triclinic ordered Ca3Mg0.25Zn0.75CoO6 (P-1) was studied in ML-r²SCAN+U (remark: without LO-TO splitting), where its highest zone-center phonon equals 659 cm-1. Within ML-r²SCAN, a (100)-oriented surface of orthorhombic ScZr2Pd (Pbam) is found to have a work function of 3.4 eV. Within ML-r²SCAN, a gadolinium diboride/zinc telluride (001) Schottky contact is found to have an interface energy of 0.1 J/m². triclinic SrY3IO5 (P-1) was studied in ML-r²SCAN, where its electronic permittivity equals 3.8. A (100)-oriented surface of monoclinic Ac2ScMoO6 (P21/c) was studied in an ML model of the study of adsorption in HSE06 (starting from r²SCAN+rVV10's structures), where its adsorption energy of H by HSE06 equals -0.5 eV. Within ML-HSE, trigonal ordered Ga0.5Al0.5SiSe (P-3m1) is found to have a predicted band gap of 1.5 eV. Within ML-r²SCAN+rVV10 with HSE06 band edges, I4/mmm Ba2ZrO4(001) on I-4 Cu2ZnSnS4(100) is found to have a valence offset (film less substrate) of 0.3 eV. The (10-1) surface of Nb6C5N (C2/m) was studied in ML-r²SCAN, where its work function equals 3.5 eV.